crystal & space group & case & theory & remark & ionization potential [eV] \\
\hline
WO$_3$ (tungsten trioxide) & Ama2 & (100)-oriented surface, from the bulk band edges & ML-DFT-HSE06 & - & 8.93 \\
Na2Re3S6 & C2/c & (31-2) surface, from the bulk band edges & ML-DFT-HSE06 & - & 5.06 \\
Zn$_2$SnSe$_4$ (010) & Pnma & from the bulk band edges & ML-r²SCAN+rVV10 & - & 5.97 \\
La$_4$O$_5$Te (103) & I$\bar{4}$m2 & from the bulk band edges & ML-DFT-HSE06 & - & 3.91 \\
MgSiP$_2$ (magnesium silicon phosphide) & Pmc2$_1$ & (010)-oriented surface, from the bulk band edges & ML-DFT-HSE06 & - & 5.05 \\
anti-Ruddlesden-Popper Ba$_4$Bi$_2$O (107) & - & from the bulk band edges & ML-DFT-HSE06 & - & 2.65 \\
Sr$_3$Co$_2$WO$_9$ (31$\bar{1}$) & C2/m & from the bulk band edges & ML-DFT-r2SCAN & - & 6.00 \\
CaSb$_2$O$_4$ (20$\bar{3}$) & C2/m & from the bulk band edges & ML-DFT-r2SCAN & - & 5.50 \\
K$_3$AlO$_3$ (010) & P2$_1$/c & from the bulk band edges & ML-DFT-HSE06 & - & 3.65 \\
Ba$_2$CoUO$_6$ (100) & Fm$\bar{3}$m & from the bulk band edges & ML-DFT-HSE06 & - & 3.99 \\
CaSn$_2$O$_5$ (211) & P1 & from the bulk band edges & ML-DFT-HSE06 & - & 7.82 \\
CaGa2Ge2O8 & C2/c & (100) surface, from the bulk band edges & ML-DFT-r2SCAN & - & 7.96 \\
Fe$_5$O$_6$ (1$\bar{1}$2) & P1 & from the bulk band edges & ML-DFT-HSE06 & - & 5.08 \\
ZnGaAsS (11$\bar{2}$0) & R3m & from the bulk band edges & ML-DFT-r2SCAN & - & 5.31 \\
SrAl$_{12}$O$_{19}$ (strontium hexaaluminate) & P4/m & (100)-oriented surface, from the bulk band edges & ML-DFT-r2SCAN & - & 6.48 \\
Br4 Pr1 Te2(10-2) surface & P-1 & from the bulk band edges & ML-DFT-HSE06 & 4f levels left out & 6.76 \\